# Machine-learning estimates for materials that may not exist (not simulated directly)

Formula; Symmetry; Method; ε_2^inter(1 eV)
Cu4Ga2ScTi; P4/mmm, no. 123; ML-r²SCAN; 24.6
AuPtY2; Pmc21, no. 26; ML-r²SCAN; 38.9